Approximate values from a learned model for materials that may not exist:

tetragonal Cu2CrSe4 (P-42m, no. 111) / ML-r2SCAN+rVV10 / mean electron mass 1.98 m_e
In2SiGe2Ir2CO16 (P-1) / ML-DFT-r2SCAN / mean electron mass 4.5 m_e
monoclinic BaSbF6 (C2/m, no. 12) / ML-DFT-r2SCAN / mean electron mass 3.9 m_e
orthorhombic NaInPtO4 (Imma, no. 74) / ML-DFT-r2SCAN / mean electron mass 0.78 m_e
hexagonal Ca4Bi13Sb3Se28 (P-6m2, no. 187) / ML-DFT-r2SCAN / mean electron mass 0.241 m_e
La2Nb2O7F2 (C2/m) / ML-DFT-r2SCAN / mean electron mass 1.71 m_e
trigonal ZnSnTeO6 (P-31c, no. 163) / ML-DFT-r2SCAN / mean electron mass 0.253 m_e
Cs4PbSnGe2 (I-4) / ML-r2SCAN+rVV10 / mean electron mass 0.76 m_e